Estimates from a network trained on simulations (not first-principles results).

Formula; Functional; Remark; Result
WSr on amorphous HfSiO4; ML-r2SCAN meta-GGA; "a learned potential made the glass; this method failed a lab check"; effective work function 3.66 eV
Ir dissolved in Ru at 550 K; ML-r2SCAN meta-GGA; -; free energy of segregation to grain boundaries -0.16 eV